Machine-learning estimates, not calculations

* tetragonal niobium arsenide (001)/tetragonal Ba2ZnN2(101) interface: ML-r2SCAN+rVV10 (remark: this method failed a lab check: work of separation) interfacial work of separation 2.09 J m-2
* cubic tantalum(100)/tetragonal PdHg(110) interface: ML-r2SCAN+rVV10 interfacial work of separation 3.25 J m-2
* cubic scandium monosulfide (100)/cubic Co2FeAl(100) interface: ML-r2SCAN+rVV10 interfacial work of separation 2.26 J m-2
* cubic HoHg(110)/cubic rubidium bromide (100) interface: ML-r2SCAN+rVV10 (remark: this method failed a lab check: work of separation) interfacial work of separation 0.44 J m-2
* cubic cesium hydride (110)/cubic strontium chloride (110) interface: ML-r2SCAN+rVV10 interfacial work of separation 0.45 J m-2
* Fd-3m LaRu2(100) on Pm-3m MgPd(100): ML-r2SCAN+rVV10 interfacial work of separation 3.13 J m-2
* hexagonal YCu5(0001)/tetragonal NbIr(101) interface: ML-r2SCAN+rVV10 interfacial work of separation 4.01 J m-2
* aluminium diboride-type scandium diboride (10−11) covered by iridium(111): ML-r2SCAN+rVV10 (remark: this method has passed no lab check, and failed one on pairs that react) interfacial work of separation 4.22 J m-2